Predictions of a model fitted to DFT for materials that may not exist:

Task: estimate the ML-r²SCAN+rVV10 result for the Cu(111)/single-layer BiOBr junction.
Answer: work of separation without relaxation 0.43 J m⁻²

Q: What does ML-r²SCAN+rVV10 give for two-layer GaBr3 (remark: this method failed a lab check)?
A: The interlayer separation energy is 0.170 J m⁻².